| compound | symmetry | functional | result |
|---|---|---|---|
| Ca2NiRaO6 | P21/c | ML-DFT-HSE06 | high-frequency dielectric constant ε_∞ 5.2 |
| B10H12Br10S8(001) | P-1, no. 2 | ML-r2SCAN+rVV10 | surface formation energy 0.1 J m⁻² |
| SrSiAs2 | P1, no. 1 | ML-r2SCAN+rVV10 | average electron effective mass 0.5 m_0 |
| BaSi4O9 | P321, no. 150 | ML-DFT-r2SCAN | estimated VBM–CBM gap 5.3 eV |